Predictions of a model fitted to DFT (not simulated directly).

ML-r2SCAN+rVV10 gives TiN (001) on top of β-silicon nitride-type Si₃N₄ (0001) (remark: this method failed a lab check) a work of separation of 1.84 J/m². ML-DFT-r2SCAN predicts that the (100) surface of AgBe2AlSe4 (I-42m) has an ionization potential of 6.00 eV. ML-DFT-r2SCAN gives As₂GaTi₆ (P6̄2m, no. 189) a plasma frequency of 1.96 eV. ML-DFT-HSE06 gives AgBrCaTe (R3̄m, no. 166) a predicted band gap of 2.64 eV. ML-r2SCAN+rVV10 with HSE06 band edges gives Ia-3 Lu2O3(110) on Pc Ag2ZnSiS4(010) a valence offset (film less substrate) of -1.17 eV. ML-DFT-r2SCAN gives Ga₂P₃Sn₇ (P2/m, no. 10) a plasma frequency of 4.09 eV. ML-r2SCAN+rVV10 with HSE06 band edges predicts that cubic Ca (100)/tetragonal AlInAs₂ (112) [zincblende (110)] (remark: this method failed a lab check) has an electron barrier of 0.37 eV. ML-DFT-HSE06 gives In_Cd in CaCd₃O₄ (Cm, no. 8) (remark: further charges may be stable) a transition level above valence band (+1/0) of 1.90 eV.